# Properties predicted by machine learning for materials that may not exist (not calculations)

crystal	space group	method	remark	result
Pm-3m VIr3(100) on Im-3m Fe(100)	-	ML-r²SCAN+rVV10	this method failed a lab check	work of separation 5.61 J/m²
Li3MnTe4	P-43m	ML-r²SCAN+rVV10	-	bulk modulus 18.9 GPa